To the reader: each result here is what a machine-learned model estimates the named functional would give, not a calculation or measurement. Some random noise has been added.

Density functional theory with estimated r2SCAN+rVV10 puts the relaxed film-substrate work of separation for a film of TiN(001) on polar orthorhombic hafnia-type ZrO2(100) with 2.3 F atoms per square nanometre at the interface (remark: this method failed a lab check: a work of adhesion's change between two substrates) at 1.8 J/m2.
Evaluating the dopant segregation energy (positive if the dopant prefers the semiconductor interior to every interface site) for the S_Si substitutional defect at the plane of contact between amorphous Ga2O3 and Si3Ge(001) (remark: an idealized interface; a learned potential made the glass) with estimated r2SCAN gives -2.66 eV.
In the estimated HSE06 description of the first-neighbour pair formed by Zn at an interstitial site and the vanadium interstitial in SnO (P4/nmm), the neutral binding energy (referenced to the two isolated neutral defects, positive if pairing is favoured) is 1.2 eV.
The estimated r2SCAN result for the film-substrate work of separation (including relaxation, with the impurity remaining on the surface where it is more stable) of the Cu(111)-on-N-ended tungsten carbide-type TaN(0001) interface carrying C at 1/3 monolayer coverage (remark: not checked against measurements) is 2.5 J/m2.
The estimated HSE06 data give the binding energy (neutral pair relative to its separate neutral parts, positive if bound) for cubic BN containing As substituting for N and an empty N lattice site as nearest neighbours as 1.9 eV.
For a defect pair in SnO2 (P42/mnm) with Bi at a site normally held by O next to Cu substituting for Sn, the estimated HSE06 pair dissociation energy (energy needed to split the neutral pair into isolated neutral defects) is 5.4 eV.
In estimated r2SCAN+rVV10, the work of separation (relaxed, with the impurity staying on whichever surface gives the lower energy) associated with the interface between Pd(001) and B-ended CuAl2-type Mo2B(001) containing Si impurities at 1.3e15 cm⁻² (remark: this method has passed no lab check, and failed one on pairs that react) is 3.7 J/m².
For the interface between La(001) and A-type sesquioxide-type La2O3(0001) containing 5.2e14 atoms/cm² of N (remark: not checked against measurements), the relaxed work of adhesion expected from estimated r2SCAN is 1.1 J/m².
